Surrogate-model predictions for possibly hypothetical materials (not simulated directly):

Formula & Space group & Case & Theory & Remark & Result \\
\hline
La$_3$MgInSn$_6$Pd$_3$ & P$\bar{3}$, no. 147 & - & ML-r²SCAN & - & plasma frequency 2.97 eV \\
HoMg2Ni2 & R-3 & Ni and Mg on each other's sites, charge: 0 & ML-r²SCAN & - & energy cost of swapping two nearby atoms 1.28 eV \\
La$_2$ZrSe$_5$ & Pnma, no. 62 & - & ML-HSE06 & - & ε$_∞$ 9.0 \\
Sr3Se2O & P-3m1 & - & ML-r²SCAN+rVV10 & - & bulk modulus K 54 GPa \\
SrCaO2 & Pmmn & (001) surface, from the bulk band edges & ML-r²SCAN+rVV10 & - & ionization energy 4.12 eV \\
cation-ordered rock-salt Li$_3$NbO$_4$(110)/hexagonal ZnO(11$\bar{2}$0) stack & - & - & ML-r²SCAN+rVV10 & this method failed a lab check & interfacial work of separation 1.04 J m-2 \\
Sc$_4$Sn$_3$Pt$_7$ & P4/mmm, no. 123 & migration of the Sc vacancy, path: the easiest & ML-r²SCAN on a learned potential's paths & - & migration barrier 1.64 eV \\
Zr$_2$Ga/BAs(001) Schottky junction & - & - & ML-r²SCAN & - & interfacial energy 0.16 J m-2 \\
Mn7InN2 & P4/mmm & - & ML-r²SCAN & - & plasma frequency 2.99 eV \\
BaYAlO$_4$ & P2$_1$2$_1$2$_1$, no. 19 & (011) face, from the bulk band edges & ML-r²SCAN & - & ionization energy 5.08 eV \\
CrSi2-type NbGe$_2$(10$\bar{1}$0) contact on spinel ZnCr$_2$O$_4$(111) & - & - & ML-r²SCAN+rVV10 with HSE06 band edges & this method failed a lab check & n-type barrier height 1.92 eV \\
Na$_2$CaO$_2$ & I4/mmm, no. 139 & O self-interstitial (O$_{i}$) & ML-HSE06 & further charges may be stable & (−/0) level relative to the valence band maximum 2.23 eV \\
amorphous Lu$_{24.4}$Ti$_{9.2}$Al$_{4.6}$O$_{61.8}$ & - & - & ML-r²SCAN+rVV10 & a learned potential made the glass & ρ 7.51 g/cm³ \\
Ba5Pd4S2 & Immm & (123) surface & ML-RPBE & - & ΔE_C (RPBE) 3.50 eV \\
Co$_8$RhS$_8$ & Fm$\bar{3}$m, no. 225 & - & ML-PBEsol with spin–orbit coupling & - & bulk resistivity at room temperature 34.7 μΩ-cm \\
K$_5$CuSb$_2$ & R$\bar{3}$m, no. 166 & - & ML-r²SCAN+rVV10 & - & hole mass 2.74 m_0 \\
sodium yttrium fluoride (NaYF$_4$) & P4/mmm, no. 123 & F monovacancy (V$_{F}$) & ML-HSE06 & further charges may be stable & (−/0) level relative to the valence band maximum 8.36 eV \\
LuSc$_6$Ti$_6$P$_3$O$_{30}$ & P$\bar{1}$, no. 2 & - & ML-HSE06 & - & predicted band gap 4.47 eV \\
P42/mnm MoO2(100) on P63/mmc Ru(10-10) & - & - & ML-r²SCAN+rVV10 & this method failed a lab check & interfacial work of separation 2.42 J m-2 \\
amorphous As96Sc4 oxynitride with 23% N & - & - & ML-r²SCAN & a learned potential made the glass & energy of formation per atom -1.49 eV atom⁻¹ \\
a-SiO$_2$/(Ta,V)O$_x$/a-HfO$_2$ (Ta:V = 50:50 in the interlayer) & - & - & ML-r²SCAN & a learned potential made the glass; this method failed a lab check; the HfO2 is largely crystalline & V$_t$ shift -0.288 V \\
BL ThTe$_2$Br$_2$ & - & - & ML-r²SCAN+rVV10 & this method failed a lab check & work of adhesion 0.229 J m-2 \\
amorphous Ge18Te63Se19 & - & - & ML-HSE06 & a learned potential made the glass & predicted band gap excluding tail states 1.44 eV \\
crystalline Mo3LaN4 on amorphous Al2O3 with 4.5 O/nm² between them & - & - & ML-r²SCAN & a learned potential made the glass & ideal work of separation with unrelaxed surfaces 3.25 J m-2 \\
amorphous Zr$_{16.8}$Al$_{16.8}$Ba$_{3.7}$O$_{62.6}$ & - & - & ML-r²SCAN & a learned potential made the glass & static relative permittivity 15.3 \\
amorphous La$_{22.9}$Al$_{12.8}$Nb$_{3.1}$O$_{61.2}$ & - & - & ML-r²SCAN+rVV10 & a learned potential made the glass & modulus of elasticity in tension 88 GPa \\
Ge$_{0.5625}$Si$_{0.4375}$–AlAs heterointerface on a (110) Ge substrate & - & - & ML-HSE06 with spin–orbit coupling & this method failed a lab check & conduction band step from the first layer to the second layer 0.11 eV \\
In$_{0.1875}$Al$_{0.125}$Ga$_{0.6875}$As–Al$_{0.6875}$Ga$_{0.3125}$As$_{0.0625}$P$_{0.9375}$ heterointerface on a (001) ZnSe substrate & - & - & ML-HSE06 with spin–orbit coupling & this method failed a lab check & valence band step from the second layer to the first layer 0.72 eV \\
amorphous GaGeAsSe (atomic ratio Ga:Ge:As:Se = 59:7:25:9) & - & - & an ML model of a learned potential & - & ρ 4.83 g/cm³ \\
amorphous Si$_{30}$B$_{5.8}$Y$_{5.3}$O$_{23.6}$N$_{35.4}$ & - & - & ML-r²SCAN+rVV10 & a learned potential made the glass & ΔE$_{form}$ -1.84 eV atom⁻¹ \\
amorphous SnSiTe (atomic ratio Sn:Si:Te = 12:49:39) & - & - & ML-r²SCAN+rVV10 & a learned potential made the glass & modulus of elasticity in tension 37.2 GPa \\
Re(0001) on a rock salt-structured BaO(001) substrate & - & - & ML-r²SCAN+rVV10 with HSE06 band edges & - & n-type barrier height 0.95 eV \\